CoMg3Cu4 (space group P4/mmm, #123) was studied in ML-DFT (r2SCAN), where its D(E_F) equals 0.333 per eV per atom.